Estimated by a model fitted to DFT

| formula | symmetry | case | method | result |
|---|---|---|---|---|
| β-Si3N4 | P63/m | 1NN complex of an interstitial Mn atom with Nb substituting for Si | ML-HSE06 | pair binding energy for a Fermi level at the valence band's top -1.1 eV |
| β-Ga2O3 | - | nearest-neighbor pair of a Ti_Ga substitution and an iron atom occupying a gallium site | ML-predicted HSE06 | binding energy (positive if they attract) (Fe_Ga(-1) + Ti_Ga(0) → Fe_Ga–Ti_Ga(-1)) 0.04 eV |
| quartz-type GeO2 | - | S_O-Y_Ge complex | surrogate HSE06 | binding energy (positive if they attract) (between neutral defects) 1.45 eV |
| monoclinic HfO2 | - | nearest-neighbor pair of a Na interstitial and an Ag_Hf substitution | ML-HSE06 | binding energy (Fermi level at mid-gap) 1.59 eV |
| zinc-blende GaSb | F-43m | 1NN complex of a vacancy left by a missing Ga atom with Nb on the Ga sublattice | ML-predicted HSE06 | fixed-charge binding energy (q = -2) 0.11 eV |
| periclase (MgO) | - | one P atom in place of a host Mg atom immediately neighbouring one Hf atom in place of a host Mg atom | estimated HSE06 | equilibrium binding energy at mid-gap -0.21 eV |
| 4H-SiC | - | interstitial C atom adjacent to Pt occupying one C site | estimated HSE06 | charge-conserving binding energy for Pt_C(-1) + C_i(0) → Pt_C–C_i(-1) 2.46 eV |
| zinc-blende SiGe | F-43m | Bi_Ge-O_i pair, an ordered alloy | ML-estimated HSE06 | charge-conserving binding energy for Bi_Ge(+1) + O_i(0) → Bi_Ge–O_i(+1) 0.03 eV |